Predictions of a model fitted to DFT (not simulated directly):

crystal & space group & system & theory & remark & result \\
\hline
AgLiAl₂Te₄ & I4̄ & Li-on-Ag antisite defect, optimal growth conditions for forming the defect & ML-r2SCAN+rVV10 with HSE06 band edges & further charges may be stable & formation energy (EF = Eg/2) 0.05 eV \\
β-Al1.25Ga0.75O3/β-Al0.75In0.25GaO3 on β-Sc2O3(−201) & - & - & an ML model of a dielectric-dependent hybrid with spin–orbit coupling & this method failed a lab check & CBM of the second layer relative to the first layer -0.53 eV \\
C18H12ClN2S2Rh & P-1 & - & ML-r2SCAN+rVV10 & - & predicted VBM–CBM gap 1.83 eV \\
Pb₃Bi₂As₂Se₄ & R3̄m & - & ML-HSE06+D3 & - & predicted VBM–CBM gap 0.08 eV \\
CaMnGe₂O₆ & Fdd2 & T = 300 K & ML-r2SCAN+U & - & lattice thermal conductivity without isotope scattering 3.20 W m⁻¹ K⁻¹ \\
ZnCdSe (56.25% Zn)/InAlAs (62.5% In) heterostructure on InAs(001) & - & - & ML-HSE06 with spin–orbit coupling & this method failed a lab check & VBM of the first layer relative to the second layer -0.58 eV \\
amorphous Al68Hf21Li11 oxide & - & - & ML-r2SCAN & a learned potential made the glass & εs 10.7 \\
GaAsP (25% P)/CdMgS (18.75% Cd) heterostructure on Sn(001) & - & - & ML-HSE06 with spin–orbit coupling & this method failed a lab check & VBM of the first layer relative to the second layer 2.15 eV \\